# ML estimates for materials that may not exist (not simulated directly)

ML-r²SCAN+rVV10 predicts that bilayer As2SSe2 (remark: this method failed a lab check) has a W_sep of 0.315 J/m2.